Estimated by a model fitted to DFT

Compound, Space group, System, Method, Remark, Result
polar orthorhombic HfO2, -, Nb_Hf-Sc_Hf pair, ML-estimated HSE06, -, binding energy of the complex formed via Nb_Hf(+1) + Sc_Hf(-1) → Nb_Hf–Sc_Hf(0) 0.26 eV
4H-SiC, -, one C atom in an interstitial position in the first coordination shell of a single Cl interstitial, estimated HSE06, shallow levels aren't counted, position of the +3/+2 level above the VBM 0.37 eV
diamond cubic Si, Fd-3m, nearest-neighbor pair of Ga in place of one Si atom and Al at a Si site, ML-predicted HSE06, shallow levels aren't counted, -1/-2 ionization level above the VBM 0.85 eV
wurtzite AlN, -, substitutional Cl on the N sublattice next to a Re_Al substitution, estimated HSE06, -, binding energy for Cl_N(0) + Re_Al(-1) → Cl_N–Re_Al(-1) 1.6 eV